Q: What does ML-r2SCAN+rVV10 give for Al(111) deposited on AlF$_{3}$(10$\bar{1}$0) (remark: this method failed a lab check)?
A: The work of adhesion (at most twice the metal's surface energy) is 0.23 J/m².

Q: What does ML-r2SCAN+rVV10 give for K(110) on TiSi2(010) (C54 structure) (remark: this method failed a lab check)?
A: The work of adhesion (at most twice the metal's surface energy) is 0.25 J/m².

Q: What does ML-r2SCAN+rVV10 give for CoAl(110) deposited on Nb$_{2}$O$_{5}$(111) (remark: this method failed a lab check)?
A: The work of adhesion (at most twice the metal's surface energy) is 1.3 J/m².

Task: estimate the ML-r2SCAN+rVV10 result for Ru(0001) deposited on Ta$_{2}$Si(112) (remark: this method failed a lab check).
Answer: work of adhesion (at most twice the metal's surface energy) 5 J/m²

Q: What does ML-r2SCAN+rVV10 give for AgMg(110) deposited on LaScO$_{3}$(100) (remark: this method failed a lab check)?
A: The work of adhesion (at most twice the metal's surface energy) is 1.2 J/m².

Task: estimate the ML-r2SCAN+rVV10 result for Rh(001) on Ti-ended Ti5Si3(10−11) (Mn5Si3 structure) (remark: this method failed a lab check).
Answer: work of adhesion (at most twice the metal's surface energy) 6 J/m²

Task: estimate the ML-r2SCAN+rVV10 result for CuPd(110) deposited on RhSi(001) (remark: this method failed a lab check).
Answer: work of adhesion (at most twice the metal's surface energy) 3.3 J/m²

Q: What does ML-r2SCAN+rVV10 give for NiAl(110) deposited on rutile-structured TiO$_{2}$(101) (remark: this method failed a lab check)?
A: The work of adhesion (at most twice the metal's surface energy) is 1.2 J/m².

Q: What does ML-r2SCAN+rVV10 give for CuPd(110) deposited on Ti-terminated Ti$_{2}$AlC(0001) (remark: this method failed a lab check)?
A: The work of adhesion (at most twice the metal's surface energy) is 3.9 J/m².

Task: estimate the ML-r2SCAN+rVV10 result for Cu(111) deposited on BaO-terminated BaTiO$_{3}$(001) (remark: this method failed a lab check).
Answer: work of adhesion (at most twice the metal's surface energy) 0.6 J/m²

Q: What does ML-r2SCAN+rVV10 give for Ce(001) on CaWO4(112) (scheelite structure) (remark: this method failed a lab check)?
A: The work of adhesion (at most twice the metal's surface energy) is 1.3 J/m².

Q: What does ML-r2SCAN+rVV10 give for CuPd(110) on ZnF2(100) (rutile structure) (remark: this method failed a lab check)?
A: The work of adhesion (at most twice the metal's surface energy) is 0.6 J/m².

Task: estimate the ML-r2SCAN+rVV10 result for TiAl(101) deposited on LaPO$_{4}$(010) (remark: this method failed a lab check).
Answer: work of adhesion (at most twice the metal's surface energy) 0.8 J/m²

Q: What does ML-r2SCAN+rVV10 give for Rh(111) on Pd2Si(0001) (Fe2P structure) (remark: this method failed a lab check)?
A: The work of adhesion (at most twice the metal's surface energy) is 3.7 J/m².

Task: estimate the ML-r2SCAN+rVV10 result for CuZn(110) deposited on Ru-terminated RuSi(111) (remark: this method failed a lab check).
Answer: work of adhesion (at most twice the metal's surface energy) 2.9 J/m²

Q: What does ML-r2SCAN+rVV10 give for Pd(111) deposited on rutile-structured GeO$_{2}$(100) (remark: this method failed a lab check)?
A: The work of adhesion (at most twice the metal's surface energy) is 0.7 J/m².

Q: What does ML-r2SCAN+rVV10 give for In(101) deposited on HfGeO$_{4}$(112) (remark: this method failed a lab check)?
A: The work of adhesion (at most twice the metal's surface energy) is 1.0 J/m².

Q: What does ML-r2SCAN+rVV10 give for Pt(111) deposited on VB(101) (remark: this method failed a lab check)?
A: The work of adhesion (at most twice the metal's surface energy) is 4.1 J/m².

Q: What does ML-r2SCAN+rVV10 give for Co(0001) deposited on rutile-structured SiO$_{2}$(110) (remark: this method failed a lab check)?
A: The work of adhesion (at most twice the metal's surface energy) is 1.2 J/m².

Q: What does ML-r2SCAN+rVV10 give for K(110) deposited on SnO$_{2}$(110) (remark: this method failed a lab check)?
A: The work of adhesion (at most twice the metal's surface energy) is 0.32 J/m².

Task: estimate the ML-r2SCAN+rVV10 result for Pd(111) deposited on Pd$_{2}$Si(0001) (remark: this method failed a lab check).
Answer: work of adhesion (at most twice the metal's surface energy) 3.4 J/m²

Task: estimate the ML-r2SCAN+rVV10 result for Re(0001) deposited on Ti$_{2}$N(111) (remark: this method failed a lab check).
Answer: work of adhesion (at most twice the metal's surface energy) 3.8 J/m²

Q: What does ML-r2SCAN+rVV10 give for TiN(001) on Ca-ended CaZrO3(010) (orthorhombic perovskite structure) (remark: this method failed a lab check)?
A: The work of adhesion (at most twice the metal's surface energy) is 1.1 J/m².

Q: What does ML-r2SCAN+rVV10 give for Rh(001) on VC(110) (rock salt structure) (remark: this method failed a lab check)?
A: The work of adhesion (at most twice the metal's surface energy) is 5 J/m².

Q: What does ML-r2SCAN+rVV10 give for Os(0001) deposited on Ti$_{2}$N(101) (remark: this method failed a lab check)?
A: The work of adhesion (at most twice the metal's surface energy) is 3.9 J/m².

Q: What does ML-r2SCAN+rVV10 give for Ga(010) deposited on Al-terminated V$_{2}$AlC(0001) (remark: this method failed a lab check)?
A: The work of adhesion (at most twice the metal's surface energy) is 2.0 J/m².

Q: What does ML-r2SCAN+rVV10 give for Hf(0001) on Sc2Si2O7(110) (thortveitite structure) (remark: this method failed a lab check)?
A: The work of adhesion (at most twice the metal's surface energy) is 1.7 J/m².

Q: What does ML-r2SCAN+rVV10 give for Pb(111) deposited on W$_{2}$B(101) (remark: this method failed a lab check)?
A: The work of adhesion (at most twice the metal's surface energy) is 0.9 J/m².

Q: What does ML-r2SCAN+rVV10 give for Cr(110) deposited on Ta-terminated Ta$_{2}$B(001) (remark: this method failed a lab check)?
A: The work of adhesion (at most twice the metal's surface energy) is 4.6 J/m².

Task: estimate the ML-r2SCAN+rVV10 result for RuAl(110) deposited on Si$_{2}$N$_{2}$O(010) (remark: this method failed a lab check).
Answer: work of adhesion (at most twice the metal's surface energy) 2.3 J/m²

Task: estimate the ML-r2SCAN+rVV10 result for Pd(001) on SrO(001) (rock salt structure) (remark: this method failed a lab check).
Answer: work of adhesion (at most twice the metal's surface energy) 1.2 J/m²

Task: estimate the ML-r2SCAN+rVV10 result for In(101) deposited on LiCl(001) (remark: this method failed a lab check).
Answer: work of adhesion (at most twice the metal's surface energy) 0.24 J/m²